Neural-network predictions (not first-principles results).

[an ML model of a dielectric-dependent hybrid + spin-orbit coupling] β-(Al0.125Ga0.875)2O3/β-Al0.25In0.5Ga1.25O3 heterojunction, (001) orientation, at the in-plane lattice constant of β-Ga2O3 (remark: this method failed a lab check): electron barrier from β-Al0.25Ga1.75O3 into β-Al0.25In0.5Ga1.25O3 = -0.4 eV
[an ML model of a dielectric-dependent hybrid + spin-orbit coupling] Ba0.5Sr0.5ZrO3/Ba0.5Pb0.5HfO3 heterojunction, (001) orientation, at the in-plane lattice constant of LaGa0.5Sc0.5O3 (remark: this method failed a lab check): electron barrier from Ba0.5Sr0.5ZrO3 into Ba0.5Pb0.5HfO3 = -0.6 eV
[an ML model of a dielectric-dependent hybrid + spin-orbit coupling] PbHf0.75Ti0.25O3/SrGeO3 heterojunction, (001) orientation, at the in-plane lattice constant of SrTiO3 (remark: this method failed a lab check): electron barrier from PbHf0.75Ti0.25O3 into SrGeO3 = -1.8 eV
[an ML model of a dielectric-dependent hybrid + spin-orbit coupling] AgNbO3/KTaO3 heterojunction, (001) orientation, at the in-plane lattice constant of SrTiO3 (remark: this method failed a lab check): electron barrier from AgNbO3 into KTaO3 = 0.6 eV
[an ML model of a dielectric-dependent hybrid + spin-orbit coupling] Y0.5Bi0.5InO3/La0.5Bi0.5ScO3 heterojunction, (001) orientation, at the in-plane lattice constant of LaAlO3 (remark: this method failed a lab check): electron barrier from Y0.5Bi0.5InO3 into La0.5Bi0.5ScO3 = -0.5 eV
[an ML model of a dielectric-dependent hybrid + spin-orbit coupling] β-AlIn0.25Ga0.75O3/β-Al0.25In0.25Ga1.5O3 heterojunction, (010) orientation, at the in-plane lattice constant of β-Al1.5Ga0.5O3 (remark: this method failed a lab check): electron barrier from β-AlIn0.25Ga0.75O3 into β-Al0.25In0.25Ga1.5O3 = -0.7 eV
[an ML model of a dielectric-dependent hybrid + spin-orbit coupling] KNbO3/SrSn0.5Ti0.5O3 on KTaO3(001) (remark: this method failed a lab check): electron barrier from KNbO3 into SrSn0.5Ti0.5O3 = 2.0 eV
[an ML model of a dielectric-dependent hybrid + spin-orbit coupling] PbGeO3/LaAlO3 on LaGaO3(001) (remark: this method failed a lab check): electron barrier from PbGeO3 into LaAlO3 = 3.7 eV
[an ML model of a dielectric-dependent hybrid + spin-orbit coupling] Sr0.5Ca0.5HfO3/SrSnO3 heterojunction, (001) orientation, at the in-plane lattice constant of KTa0.5Nb0.5O3 (remark: this method failed a lab check): electron barrier from Sr0.5Ca0.5HfO3 into SrSnO3 = -2.2 eV
[an ML model of a dielectric-dependent hybrid + spin-orbit coupling] La0.5Bi0.5Sc0.25Lu0.75O3/LaScO3 heterojunction, (001) orientation, at the in-plane lattice constant of PbHfO3 (remark: this method failed a lab check): electron barrier from La0.5Bi0.5Sc0.25Lu0.75O3 into LaScO3 = 1.4 eV
[an ML model of a dielectric-dependent hybrid + spin-orbit coupling] β-AlGaO3/β-Al0.5In0.25Ga1.25O3 heterojunction, (−201) orientation, at the in-plane lattice constant of β-Ga2O3 (remark: this method failed a lab check): electron barrier from β-AlGaO3 into β-Al0.5In0.25Ga1.25O3 = -0.6 eV
[an ML model of a dielectric-dependent hybrid + spin-orbit coupling] AgNb0.75Sb0.25O3/LaGa0.75Sc0.25O3 heterojunction, (001) orientation, at the in-plane lattice constant of BaTiO3 (remark: this method failed a lab check): electron barrier from AgNb0.75Sb0.25O3 into LaGa0.75Sc0.25O3 = 3.2 eV
[an ML model of a dielectric-dependent hybrid + spin-orbit coupling] NaTa0.5Sb0.5O3/Ba0.5Sr0.5TiO3 heterojunction, (001) orientation, at the in-plane lattice constant of Ca0.5Pb0.5HfO3 (remark: this method failed a lab check): electron barrier from NaTa0.5Sb0.5O3 into Ba0.5Sr0.5TiO3 = -0.8 eV
[an ML model of a dielectric-dependent hybrid + spin-orbit coupling] BaZrO3/BiScO3 on SrHf0.5Ti0.5O3(001) (remark: this method failed a lab check): electron barrier from BaZrO3 into BiScO3 = -0.5 eV
[an ML model of a dielectric-dependent hybrid + spin-orbit coupling] β-(Al0.75Ga0.25)2O3/β-Al0.25In0.25Ga1.5O3 heterojunction, (−201) orientation, at the in-plane lattice constant of β-Al1.5Ga0.5O3 (remark: this method failed a lab check): electron barrier from β-Al1.5Ga0.5O3 into β-Al0.25In0.25Ga1.5O3 = -1.3 eV
[an ML model of a dielectric-dependent hybrid + spin-orbit coupling] Sr0.5Pb0.5Zr0.5Sn0.5O3/AgNbO3 heterojunction, (001) orientation, at the in-plane lattice constant of AgNbO3 (remark: this method failed a lab check): electron barrier from Sr0.5Pb0.5Zr0.5Sn0.5O3 into AgNbO3 = -2.0 eV